Task: estimate the ML-r²SCAN+U result for Fe₅GaY₃Ba₄SbO₂₀ [C2].
Answer: Ranganathan–Ostoja-Starzewski anisotropy index 0.276